Estimated by a model fitted to DFT

HfO2 in Pca21, Lu on Hf's site next to Ta on Hf's site
functional: ML-HSE
remark: shallow levels aren't counted
transition level above valence band (-4/-5): 5.68 eV